crystal  theory  remark  formation energy [eV atom⁻¹]
amorphous Mg0.68Al0.21Si0.11O1.215  ML-r2SCAN  a learned potential made the glass  -2.90